ML-HSE06 with spin–orbit coupling predicts that In0.4375Ga0.5625Sb/Al0.9375Ga0.0625Sb on InAs(001) (remark: this method failed a lab check) has an E$_{c}$(Al$_{0.9375}$Ga$_{0.0625}$Sb) - E$_{c}$(In$_{0.4375}$Ga$_{0.5625}$Sb) of 0.50 eV.